Estimated by a model fitted to DFT

{"compound": "CaF2(111) grown on K2PtS2(011)", "method": "ML-r2SCAN+rVV10", "interface separation energy [J m-2]": 0.39}
{"compound": "P42/n Ag4SiO4(111) on P3121 BeF2(10-10)", "method": "ML-r2SCAN+rVV10", "interface separation energy [J m-2]": 0.87}
{"compound": "ZrGe2(001) grown on AlP(110)", "method": "ML-r2SCAN+rVV10", "remark": "this method failed a lab check: work of separation", "interface separation energy [J m-2]": 1.14}
{"compound": "I-42d CuInS2(110) on P63/mmc TlInS2(0001)", "method": "ML-r2SCAN+rVV10", "interface separation energy [J m-2]": 0.31}